ML estimates (not calculations).

Compound, Symmetry, Method, Mean electron effective mass [m_e]
O6RhRuTa, #102, ML-r2SCAN, 3
Ce2HfK2S6, #12, ML-r2SCAN+rVV10, 1.2
Cu6H11RaRb3, #36, ML-r2SCAN, 0.8
HfRb2Sc2Te6, #12, ML-r2SCAN+rVV10, 0.7
GaHf2O12SbTi2, #1, ML-r2SCAN, 4
Cr2F6Ge, #69, ML-r2SCAN+rVV10, 1.4
AgI3K2, #11, ML-r2SCAN+rVV10, 0.4
Ba2NdRuO6, C2/m, ML-r2SCAN, 0.8
Cu2S6ScSn2Y, #143, ML-r2SCAN+rVV10, 0.8
BeCl12Hf4Zr2, #1, ML-r2SCAN+rVV10, 4
H3InK3S7Zr, #148, ML-r2SCAN+rVV10, 1.7
Cu3Mo2AlO6, R-3c, "ML-r2SCAN, without spin-orbit coupling, over all directions", 1.2